Approximate values from a learned model (not simulated directly)

Calculations on a neutral V vacancy in SrVO3 (Cmcm) (V-rich) with ML-r2SCAN+U yield a ΔEf of 6.22 eV. Calculations on a neutral Al vacancy in Ag2GaAlTe4 (I-4) (Al-rich) with ML-r2SCAN+rVV10 yield a ΔEf of 2.91 eV. With ML-DFT (r2SCAN), we obtain for a neutral V_C center in SiZr6C4 (P4/m, tetragonal) (C-rich chemical potentials) a ΔEf of 2.12 eV. With ML-DFT (r2SCAN), we obtain for a neutral V_O center in Fe6Ba2O11 (Pnnm, orthorhombic) (O-rich chemical potentials) a ΔEf of 3.56 eV. Calculations on a neutral Se vacancy in CaSnSe2 (P4/mmm) (Se-rich) with ML-DFT (r2SCAN) yield a ΔEf of 3.13 eV. Calculations on a neutral V_Zn center in Zn9Ni2Ca (I41/amd, tetragonal) (Zn-rich chemical potentials) with ML-DFT (r2SCAN) yield a ΔEf of 0.97 eV. Calculations on a neutral V_Al center in ordered NaAl1.5In10.5B3As13 (Pmma, orthorhombic) (Al-rich chemical potentials) with ML-r2SCAN+rVV10 yield a ΔEf of 2.43 eV. Calculations on a neutral V_O center in Al4CdSb4O (R3m, rhombohedral) (O-rich chemical potentials) with ML-r2SCAN+rVV10 yield a ΔEf of 4.44 eV. With ML-r2SCANh, we obtain for a neutral O vacancy in La7TbBi7IO32 (P1) (O-rich) a ΔEf of 0.72 eV. Calculations on a neutral Sb vacancy in Er3Au3Sb4 (I-43d) (Sb-rich) with ML-DFT (r2SCAN) yield a ΔEf of 2.40 eV. Calculations on a neutral V_Co center in Ru24Ir3Ni4Co (P-31m, trigonal) (Co-rich chemical potentials) with ML-DFT (r2SCAN) yield a ΔEf of 1.90 eV. With ML-DFT (r2SCAN), we obtain for a neutral O vacancy in CoMoSeO6 (P21) (O-rich) a ΔEf of 2.84 eV. Calculations on a neutral V_O center in Al4CaLi2Si4O16 (Iba2, orthorhombic) (O-rich chemical potentials) with ML-DFT (r2SCAN) yield a ΔEf of 5.90 eV. With ML-DFT (r2SCAN), we obtain for a neutral V_Br center in BrScO2 (R-3m, rhombohedral) (Br-rich chemical potentials) a ΔEf of 0.80 eV. Calculations on a neutral V_C center in MoTaC (P3m1, trigonal) (C-rich chemical potentials) with ML-DFT (r2SCAN) yield a ΔEf of 1.76 eV. With ML-DFT (r2SCAN), we obtain for a neutral Rh vacancy in Rh (Fm-3m) (Rh-rich) a ΔEf of 1.87 eV. Calculations on a neutral Y vacancy in YInAg4 (Cmmm) (Y-rich) with ML-DFT (r2SCAN) yield a ΔEf of 2.49 eV. With ML-hybrid DFT (HSE06), we obtain for a neutral O vacancy in TaNbO5 (C2) (O-rich) a ΔEf of 4.88 eV. Calculations on a neutral V_O center in GaLiSiO4 (Pnma, orthorhombic) (O-rich chemical potentials) with ML-DFT (r2SCAN) yield a ΔEf of 5.65 eV. With ML-DFT (r2SCAN), we obtain for a neutral V_Ru center in RuSc2Ti (Immm, orthorhombic) (Ru-rich chemical potentials) a ΔEf of 3.07 eV. Calculations on a neutral V_Fr center in Bi2Au3K2Fr (R-3m, rhombohedral) (Fr-rich chemical potentials) with ML-r2SCAN+rVV10 yield a ΔEf of 2.09 eV. Calculations on a neutral V_Te center in InY3As2Te2 (P63/mmc, hexagonal) (Te-rich chemical potentials) with ML-DFT (r2SCAN) yield a ΔEf of 3.94 eV. With ML-DFT (r2SCAN), we obtain for a neutral V_O center in TiAgIO6 (P312, trigonal) (O-rich chemical potentials) a ΔEf of 1.39 eV. With ML-DFT (r2SCAN), we obtain for a neutral Te vacancy in Y2Cu(TeO3)4 (P21/c) (Te-rich) a ΔEf of 5.14 eV. With ML-DFT (r2SCAN), we obtain for a neutral V_S center in CrS2 (Pa-3, cubic) (S-rich chemical potentials) a ΔEf of 1.56 eV. Calculations on a neutral Ni vacancy in Mg7NiSe8 (P4/mmm) (Ni-rich) with ML-r2SCAN+U yield a ΔEf of 1.20 eV. Calculations on a neutral V_S center in UMgLi2S4 (P2/m, monoclinic) (S-rich chemical potentials) with ML-r2SCAN+rVV10 yield a ΔEf of 3.93 eV. With ML-DFT (r2SCAN), we obtain for a neutral V_Y center in YCl3O12 (P63/m, hexagonal) (Y-rich chemical potentials) a ΔEf of 15.32 eV. Calculations on a neutral O vacancy in Sn8Zr5Ti3O24 (Pm) (O-rich) with ML-DFT (r2SCAN) yield a ΔEf of 4.74 eV. With ML-DFT (r2SCAN), we obtain for a neutral S vacancy in Sr3Hf2S7 (Ccce) (S-rich) a ΔEf of 3.34 eV. Calculations on a neutral V_Hf center in RhPdHf4 (F-43m, cubic) (Hf-rich chemical potentials) with ML-DFT (r2SCAN) yield a ΔEf of 2.46 eV. With ML-DFT (r2SCAN), we obtain for a neutral V_Lu center in Hf4Lu6O17 (P2/c, monoclinic) (Lu-rich chemical potentials) a ΔEf of 13.48 eV.